Surrogate-model predictions

At the estimated HSE06 level, a Ba dopant on a Hf site next to a P dopant on an O site in monoclinic hafnia (P21/c, #14) (remark: shallow levels aren't counted) shows a trap level Et − Ev (+3/+1) of 2.58 eV.